Machine-learning estimates, not calculations

BiGaO3(100) (Pcca) on PbBr2(001) (Pnma); ML-predicted r²SCAN+rVV10; work of separation: 0.37 J/m²
I4/mcm Nb5Ge3(101) on Pbcm CaNb2O4(010); ML-predicted r²SCAN+rVV10 (remark: this method failed a lab check: work of separation); work of separation: 1.42 J/m²
TiAl(101)/OsB2(110) interface; ML-predicted r²SCAN+rVV10 (remark: this method has passed no lab check, and failed one on pairs that react); work of separation: 4.27 J/m²
SrMg(111) (Pm-3m) on CaSe(100) (Fm-3m); ML-predicted r²SCAN+rVV10 (remark: this method failed a lab check: work of separation); work of separation: 0.65 J/m²
CuZn(110) on LaInO3(010) (orthorhombic perovskite structure); ML-predicted r²SCAN+rVV10 (remark: this method failed a lab check: a work of adhesion's change between two substrates); work of separation: 2 J/m²
DyCl3(010) (Cmcm) on BiI3(01-12) (R-3); ML-predicted r²SCAN+rVV10; work of separation: 0.2 J/m²
I4/mmm In(101) on Im-3m Fe(100); ML-predicted r²SCAN+rVV10; work of separation: 2.76 J/m²
FeAl3Si2(100) (Pbcn) on HfSiO4(110) (I41/amd); ML-predicted r²SCAN+rVV10 (remark: this method failed a lab check: work of separation); work of separation: 1.29 J/m²
Pm-3n W(110) on I4/mmm OsAl2(101); ML-predicted r²SCAN+rVV10 (remark: this method failed a lab check: work of separation); work of separation: 4.5 J/m²
Cmcm CaTi2O4(001) on P-6m2 MoP(10-10); ML-predicted r²SCAN+rVV10; work of separation: 1.93 J/m²
Ti(10-10) (P63/mmc) on BaCl2(100) (Pnma); ML-predicted r²SCAN+rVV10 (remark: this method failed a lab check: work of separation); work of separation: 1.08 J/m²
R32 Ni3Se2(01-12) on Im-3m Fe(100); ML-predicted r²SCAN+rVV10; work of separation: 2.43 J/m²
NbIr(110) (P4/mmm) on Ti2GaC(0001) (P63/mmc); ML-predicted r²SCAN+rVV10; work of separation: 5.08 J/m²
Fm-3m Pt(111) on Pm-3m LaPd3(111); ML-predicted r²SCAN+rVV10; work of separation: 3.46 J/m²
Ge(111) (Fd-3m) on RbTmO2(0001) (R-3m); ML-predicted r²SCAN+rVV10; work of separation: 0.43 J/m²
Ca(100) (Fm-3m) on SiO2(001) (P41212); ML-predicted r²SCAN+rVV10 (remark: this method failed a lab check: work of separation); work of separation: 2.97 J/m²
Ce(001)/LaGaO3(120) interface; ML-predicted r²SCAN+rVV10 (remark: this method failed a lab check: a work of adhesion's change between two substrates); work of separation: 2.24 J/m²
SiC2N4(110) (Pn-3m) on AgGaTe2(101) (I-42d); ML-predicted r²SCAN+rVV10; work of separation: 0.41 J/m²
Pm-3m VRh3(110) on Pbca HfO2(010); ML-predicted r²SCAN+rVV10 (remark: this method failed a lab check: work of separation); work of separation: 2.52 J/m²
Sn(101) (I41/amd) on Co2Si(101) (Pnma); ML-predicted r²SCAN+rVV10; work of separation: 2.9 J/m²
Co2Al9(101) (P21/c) on VP(10-10) (P63/mmc); ML-predicted r²SCAN+rVV10; work of separation: 2.55 J/m²
GaAs(111)B (F-43m) on CaMgC2O6(10-14) (R-3); ML-predicted r²SCAN+rVV10; work of separation: 0.39 J/m²
Sc4C3(110) (I-43d) on ZnTiO3(10-14) (R-3); ML-predicted r²SCAN+rVV10; work of separation: 3.04 J/m²
Pca21 HfO2(100) on Pbcn BiVO4(010); ML-predicted r²SCAN+rVV10; work of separation: 1.79 J/m²
K2SiF6(111) (Fm-3m) on CaPtF6(01-12) (R-3); ML-predicted r²SCAN+rVV10; work of separation: 0.25 J/m²
P63/mmc WSe2(0001) on P63/mmc K3As(10-11); ML-predicted r²SCAN+rVV10; work of separation: 0.4 J/m²
HoN(100) (Fm-3m) on SrMoO4(001) (I41/a); ML-predicted r²SCAN+rVV10; work of separation: 0.73 J/m²
Pnma LaCrO3(001) on Cmcm Gd3NbO7(100); ML-predicted r²SCAN+rVV10; work of separation: 1.68 J/m²
Lu(0001) (P63/mmc) on IrO2(110) (P42/mnm); ML-predicted r²SCAN+rVV10; work of separation: 6.08 J/m²
CdSe(10-10) (P63mc) on NaI(100) (Fm-3m); ML-predicted r²SCAN+rVV10; work of separation: 0.27 J/m²
Li3TaO4(001) (C2/c) on BaCu2O2(001) (I41/amd); ML-predicted r²SCAN+rVV10; work of separation: 1.2 J/m²
Cu3TaSe4(100) (P-43m) on Cu2ZnSnS4(001) (I-4); ML-predicted r²SCAN+rVV10; work of separation: 1.22 J/m²